Properties predicted by machine learning for materials that may not exist.

We ran ML-HSE06 on Ca3RuSn3Ge2 in P-62m, no. 189 and found that its predicted VBM–CBM gap is 0.00 eV.

We ran ML-r²SCAN on Y2RuInZn in C2/m, no. 12 and found that its unscreened plasma frequency is 3.02 eV.

When a-Ge13As12Se75 is calculated with ML-r²SCAN+D3 (remark: a learned potential made the glass), the E_form is -0.06 eV/atom.

When ZrO2 covered by Al3Mg is calculated with ML-r²SCAN (remark: a learned potential made the glass), the unrelaxed Wad is 2.03 J m⁻².